Estimates, from a fitted model

Table. ML-estimated highest phonon frequency [cm^-1].
Rb2ZnSe2: 220
YIr(AsO4)2: 920
NbAlFe2O6: 800
K2Ca(GeO3)2: 850
PrFeAsS: 320
Ba4Tl2Li2PbO10: 610
Br2S4: 490
Co2Te4O11: 810